# Predictions of a model fitted to DFT (not first-principles results)

At the ML-r2SCAN meta-GGA level, Sr2Hf2ScAg3Rh8 (P4/mmm) shows a wavelength at the reflectance minimum of 448 nm.

At the ML-r2SCAN meta-GGA level, V4WIr3 (P4/mmm) shows a wavelength at the reflectance minimum of 523 nm.